Surrogate-model predictions

* La(001) on a TiB(101) substrate: surrogate r2SCAN+rVV10 (remark: this method has passed no lab check, and failed one on pairs that react) interfacial cleavage energy 2.85 J/m^2
* film of cubic Nb(110) on trigonal MgCl₂(0001): surrogate r2SCAN+rVV10 (remark: this method failed a lab check: work of separation) work of separation (WoS) 0.23 J/m^2
* film of hexagonal Pd₂Si(0001) on cubic Rh₂P(111): surrogate r2SCAN+rVV10 work of separation (WoS) 3.26 J/m^2
* Y(0001) on an YAlO₃(010) substrate: surrogate r2SCAN+rVV10 (remark: this method failed a lab check: a work of adhesion's change between two substrates) interfacial cleavage energy 3.16 J/m^2
* film of tetragonal NbRu(101) on rhombohedral CuInO₂(01-12): surrogate r2SCAN+rVV10 (remark: this method failed a lab check: work of separation) work of separation (WoS) 2.41 J/m^2
* film of cubic Ar(110) on orthorhombic Y₃TaO₇(100): surrogate r2SCAN+rVV10 work of separation (WoS) 0.2 J/m^2
* Ga(010) on a TeO₂(101) substrate: surrogate r2SCAN+rVV10 (remark: this method failed a lab check: a work of adhesion's change between two substrates) interfacial cleavage energy 0.63 J/m^2
* film of cubic K(110) on orthorhombic ScGe₂(021): surrogate r2SCAN+rVV10 work of separation (WoS) 1.13 J/m^2